Machine-learning estimates, not calculations

Task: estimate the surrogate HSE result for a Fe–Te defect pair (Fe_Ga–Te_P) in zincblende GaP.
Answer: binding energy (positive means attraction) for p-type limit, EF = Ev 0.23 eV